Surrogate-model predictions:

We ran ML-r2SCAN+U on Ca3CoDyO6 in C2/c, no. 15 and found that its bulk modulus B is 127 GPa.